Estimated by a model fitted to DFT

- LaAlO3, Pd in interstitial configuration in charge state +2, rhombohedral: ML-r2SCAN activation energy for migration 2.38 eV
- TaC [Fm-3m], C-site Nb with an adjacent C vacancy, rock-salt: ML-predicted r2SCAN migration barrier 6.01 eV
- tetragonal ZrO2, Mg interstitial in charge state +2: ML-predicted HSE06 rate-limiting migration barrier 2.11 eV
- Si [Fd-3m], vacancy-assisted Ta on Si sites (with V_Si) with charge +1, diamond-cubic: ML-r2SCAN migration energy 1.96 eV
- InP [F-43m], Pd on interstitial sites in charge state +2, zinc-blende: ML-estimated r2SCAN hopping barrier for long-range diffusion 0.84 eV
- SiC [P63mc], Ca hopping via vacancies, 4H, on Si's site, paired with a vacancy of Si, charge -2: estimated HSE06 rate-limiting migration barrier 3.98 eV
- HfSiO4 [I41/amd], Te_O bound to a nearest-neighbour O vacancy carrying total charge +2, zircon-type: ML-estimated r2SCAN migration barrier 3.42 eV
- HfO2, Co(i) with charge +1, polar orthorhombic: ML-estimated HSE06 hopping barrier for long-range diffusion 2.25 eV
- Mo [Im-3m], In migration by the vacancy mechanism, bcc, on Mo's site, paired with a vacancy of Mo: ML-estimated r2SCAN migration energy 1.68 eV
- In2O3, interstitial Mo atom in the +6 charge state, bixbyite: ML-HSE06 kinetic barrier to long-range diffusion 1.68 eV
- wurtzite GaN, Cl substituting N and migrating via a N vacancy with charge +3: surrogate r2SCAN activation energy for migration 3.88 eV
- SnO2, C_i carrying total charge 0, rutile: ML-predicted r2SCAN long-range migration barrier 1.61 eV
- ZnO [P63mc], molybdenum migration by the interstitial mechanism, wurtzite, charge +1: estimated r2SCAN kinetic barrier to long-range diffusion 0.94 eV
- SiGe, ordered as zinc blende (the real alloy is random), interstitially diffusing P [0]: ML-predicted HSE06 migration barrier 1.02 eV
- CoSi2 [Fm-3m], vacancy-mediated P diffusion, fluorite-type, on Co's site, paired with a vacancy of Co: surrogate r2SCAN diffusion barrier 2.73 eV
- zinc-blende BAs, mobile interstitial Be, q = 0: estimated HSE06 migration energy 0.9 eV